Sc3AsSe2(001) (C2/m); ML-r²SCAN+rVV10; scalar surface stress ½ Tr f (positive if tensile): 0.73 N/m